Within ML-DFT-r2SCAN, La3Ti on amorphous SiO2 (remark: a learned potential made the glass) is found to have an unrelaxed work of adhesion of 2.9 J/m^2.